Approximate values: calculated results with some random noise added.

If you need the peak energy of the highest guest-atom jump for migration of the Zr_{Y}–V_{Y} pair in bixbyite yttrium oxide (-2 charge state), approximate hybrid DFT (HSE06) gives about 2.97 eV.
The short answer is that the approximate DFT (r2SCAN) peak energy of the highest guest-atom jump for migration of the Sn_{Ga}–V_{Ga} pair in β-gallium oxide (-2 charge state) (remark: r2SCAN's barrier changed by -0.33 eV from the smaller supercell to the larger, so it may not be converged in the cell's size) is 2.21 eV.
The approximate DFT (r2SCAN) peak energy of the highest guest-atom jump for migration of the Pd_{Ni}–V_{Ni} pair in fcc nickel is about 1.27 eV.
The approximate DFT (r2SCAN) result for the peak energy of the highest guest-atom jump of migration of the Sn_{Al}–V_{Al} pair in wurtzite aluminum nitride (-2 charge state) is about 1.29 eV.
For migration of the Ti_{Cu}–V_{Cu} pair in fcc copper, the peak energy of the highest guest-atom jump expected from approximate DFT (r2SCAN) is about 0.7 eV.
Our approximate DFT (r2SCAN) estimate of the peak energy of the highest guest-atom jump for migration of the Ge_{Al}–V_{Al} pair in zinc-blende aluminum arsenide (-2 charge state) is about 2.45 eV.
Question: For migration of the P_{As}–V_{As} pair in zinc-blende gallium arsenide (+1 charge state), what is the peak energy of the highest guest-atom jump in approximate hybrid DFT (HSE06)? Answer: about 2.5 eV.
Based on approximate DFT (r2SCAN), the peak energy of the highest guest-atom jump for migration of the Ag_{Rh}–V_{Rh} pair in fcc rhodium is estimated at about 1.03 eV.
Question: For migration of the Sn_{Si}–V_{Si} pair in 3C-silicon carbide (-1 charge state, unpaired electrons: 1) (remark: The final single points moved r2SCAN's barrier by -0.13 eV, so it depends on the k-points, or on which electronic state a run finds; At the lowest form or the saddle a carrier is only weakly bound, and spreads over much of the supercell), what is the peak energy of the highest guest-atom jump in approximate hybrid DFT (HSE06)? Answer: about 3.59 eV.
Approximate DFT (r2SCAN) peak energy of the highest guest-atom jump for Mg migration by the vacancy mechanism in GaN (P63mc, wurtzite, on Ga's site, paired with a vacancy of Ga, charge -4) (remark: The guest and the vacancy have formal charges of one sign, so they may repel, and be kept together only by the definition): about 2.39 eV.
For a system consisting of Cl migration by the vacancy mechanism in ZrSiO4 (I41/amd, zircon-type, on O's site, paired with a vacancy of O, charge +3), the approximate hybrid DFT (HSE06) peak energy of the highest guest-atom jump is about 3.21 eV.
Result for Cr migration by the vacancy mechanism in Ni (Fm-3m, fcc, on Ni's site, paired with a vacancy of Ni), approximate DFT (r2SCAN) level, peak energy of the highest guest-atom jump: about 0.72 eV.
The peak energy of the highest guest-atom jump for migration of the S_{O}–V_{O} pair in tetragonal tin monoxide (+2 charge state), according to approximate DFT (r2SCAN), is about 0.15 eV.
Based on approximate DFT (r2SCAN), the peak energy of the highest guest-atom jump for migration of the Mg_{Cd}–V_{Cd} pair in zinc-blende cadmium telluride (-2 charge state) is estimated at about 1.20 eV.
If you need the peak energy of the highest guest-atom jump for migration of the Ni_{Pt}–V_{Pt} pair in fcc platinum, approximate DFT (r2SCAN) gives about 0.78 eV.
